None of the values below was calculated or measured; each is a machine-learned estimate of what the named method would yield. Some random noise has been added.

According to ML-estimated HSE06, the neutral complex binding energy for the Si_As substitutional defect paired with Pt on the B sublattice at nearest-neighbour distance in zinc-blende BAs equals 0.8 eV.
For the defect-defect binding energy for a single H interstitial as a nearest neighbour of Zn on the Si sublattice in α-quartz SiO2 (remark: all defects neutral), the ML-estimated HSE06 value is about 5.9 eV.
For reference, the ML-estimated HSE06 pair binding strength (energy by which the neutral pair lies below its separate neutral constituents) for the first-neighbour pair formed by the C interstitial and Zr occupying one Ce site in fluorite CeO2 is about 2.9 eV.
The predicted complex binding energy (sum of the two neutral formation energies minus that of the neutral pair) for Ag on the N sublattice and Sc occupying one N site side by side in orthorhombic Si2N2O, using ML-estimated HSE06, is 0.8 eV.
